formula; space group; system; method; remark; result
C26H24N2O10S2Zn; P-1; -; ML-r²SCAN; -; mean electron mass 8.8 m_e
amorphous Si0.68La0.32O1.293N0.365; -; -; ML-r²SCAN+rVV10; a learned potential made the glass; formation energy -2.81 eV/atom
(010) Dy2InN3O3F12 surface; Pbcn; -; ML-r²SCAN+rVV10; 4f levels left out; ionization energy 8.18 eV
Zr4ZnGe7; I-4m2; neutral missing Zr atom (v_Zr), Zr-rich; ML-r²SCAN; -; defect formation energy 3.30 eV
Mg8Hg7RhSe8S8; R3m; -; ML-r²SCAN+rVV10; -; bulk modulus 58 GPa
K2Nd2Y3CuO9; P21/c; N incorporated on the O sublattice (N_O); ML-HSE; "further charges may be stable; 4f levels left out"; transition level above valence band (0/-1) 1.31 eV
amorphous S15Mg37P9Se39; -; -; ML-r²SCAN+rVV10; a learned potential made the glass; formation energy -1.11 eV/atom
InGaAs (In fraction 0.125)/In0.125Al0.8125Ga0.0625As0.375P0.625 heterojunction on a (001) InP substrate; -; -; ML-HSE06 with spin–orbit coupling; this method failed a lab check; electron barrier from the first layer into the second 0.36 eV
SrV3As2AuO14; P-1; -; ML-HSE; -; estimated band gap 2.48 eV
CeV2O7; Pa-3; -; ML-r²SCAN+U; -; hole mass 7.1 m_e
ScCr3V8; P3m1; -; ML-r²SCAN; -; plasma frequency 2.13 eV
HfO2(110) [Fm-3m] covered by Ag2SO4(011) [Fddd]; -; -; ML-r²SCAN+rVV10 with HSE06 band edges; -; valence offset (film less substrate) 0.19 eV